At the ML-r²SCAN+U+rVV10 level, Cl8CrGa2 (C2/c) (remark: without LO-TO splitting) shows a highest Γ-point phonon frequency of 419 cm-1. According to ML-r²SCAN+rVV10, K3RbSb2Zn (P63/mmc) (remark: without LO-TO splitting) has a highest Γ-point phonon frequency of 283 cm-1. At the ML-r2SCAN meta-GGA level, Ga4MnO9Se (C2/c) (remark: without LO-TO splitting) shows a highest Γ-point phonon frequency of 799 cm-1. At the ML-r2SCAN meta-GGA level, Lu4O9Ra3 (R-3) (remark: without LO-TO splitting) shows a highest Γ-point phonon frequency of 669 cm-1.